# Output of a DFT surrogate for real and hypothetical materials (not calculations)

Calculations on a-GaSeS (atomic ratio Ga:Se:S = 66:5:29) with an ML model of a learned potential yield a density of 4.2 g/cm³.

With an ML model of a learned potential, we obtain for a-GeSbTe (atomic ratio Ge:Sb:Te = 5:31:64) a density of 6.0 g/cm³.

Calculations on amorphous Ta38Al37Si25 oxide with an ML model of a learned potential yield a density of 4.5 g/cm³.

With an ML model of a learned potential, we obtain for a-Si22Al9.5Mg5.1O63.4 a density of 2.4 g/cm³.

Calculations on a-Si31.4Y2.4O66.3 with an ML model of a learned potential yield a density of 2.3 g/cm³.

With an ML model of a learned potential, we obtain for a-AsSbSe (atomic ratio As:Sb:Se = 47:9:44) a density of 4.5 g/cm³.

With an ML model of a learned potential, we obtain for amorphous La62Sc38 oxynitride with 24% N a density of 5.2 g/cm³.

With an ML model of a learned potential, we obtain for amorphous As62S38 a density of 3.5 g/cm³.

Calculations on a-La22.6Si14.5O62.9 with an ML model of a learned potential yield a density of 5.0 g/cm³.

Calculations on a-GeSe (atomic ratio Ge:Se = 9:91) with an ML model of a learned potential yield a density of 4.0 g/cm³.

Calculations on amorphous Sb16As6Te65Se13 with an ML model of a learned potential yield a density of 5.7 g/cm³.

With an ML model of a learned potential, we obtain for amorphous Se38Si17Sb3Te29S13 a density of 3.9 g/cm³.

Calculations on amorphous Al42Si40Ta18 oxynitride with 27% N with an ML model of a learned potential yield a density of 3.9 g/cm³.

Calculations on a-Si–Al–O–N (23.3 at.% Si, 15.5 at.% Al, 44.1 at.% O and 17.1 at.% N) with an ML model of a learned potential yield a density of 2.7 g/cm³.

Calculations on amorphous As84Y16 oxide with an ML model of a learned potential yield a density of 3.8 g/cm³.

With an ML model of a learned potential, we obtain for a-Si27.5Sr6.1Sc2.1O64.3 a density of 2.7 g/cm³.

Calculations on amorphous Sb61Mg39 oxide with an ML model of a learned potential yield a density of 4.2 g/cm³.

Calculations on a-Si–Mg–O–N (31.2 at.% Si, 6.4 at.% Mg, 50 at.% O and 12.5 at.% N) with an ML model of a learned potential yield a density of 2.5 g/cm³.

Calculations on a-Si–Y–O–N (29.1 at.% Si, 6.8 at.% Y, 55.1 at.% O and 9 at.% N) with an ML model of a learned potential yield a density of 2.9 g/cm³.

With an ML model of a learned potential, we obtain for a-Al26.6Mg7.7Si6O59.7 a density of 2.8 g/cm³.

Calculations on a-Ge31.1Y2.7O66.2 with an ML model of a learned potential yield a density of 3.3 g/cm³.

Calculations on a-SbTeSe (atomic ratio Sb:Te:Se = 15:30:55) with an ML model of a learned potential yield a density of 5.2 g/cm³.

With an ML model of a learned potential, we obtain for amorphous Si52Al30Ta18 oxide a density of 3.3 g/cm³.

Calculations on a-Ti18.9Si11.2Sr4.9O65 with an ML model of a learned potential yield a density of 3.6 g/cm³.

Calculations on a-GaSbTeS (atomic ratio Ga:Sb:Te:S = 6:14:13:67) with an ML model of a learned potential yield a density of 3.6 g/cm³.

Calculations on a-Si20.9Ta8.6Mg3.6O66.9 with an ML model of a learned potential yield a density of 3.6 g/cm³.

With an ML model of a learned potential, we obtain for a-Al–Mg–O–N (40.8 at.% Al, 4.5 at.% Mg, 32.8 at.% O and 21.9 at.% N) a density of 3.0 g/cm³.

With an ML model of a learned potential, we obtain for a-Ga–O–N (41.4 at.% Ga, 51.6 at.% O and 7 at.% N) a density of 4.3 g/cm³.

With an ML model of a learned potential, we obtain for a-Al–Ti–O–N (35.5 at.% Al, 6.3 at.% Ti, 43.1 at.% O and 15.1 at.% N) a density of 3.2 g/cm³.

With an ML model of a learned potential, we obtain for a-SiSbSe (atomic ratio Si:Sb:Se = 10:13:77) a density of 4.2 g/cm³.

With an ML model of a learned potential, we obtain for a-Si–Mg–O–N (23.6 at.% Si, 20.1 at.% Mg, 33.7 at.% O and 22.5 at.% N) a density of 2.8 g/cm³.

With an ML model of a learned potential, we obtain for a-GaAlSe (atomic ratio Ga:Al:Se = 14:4:82) a density of 4.2 g/cm³.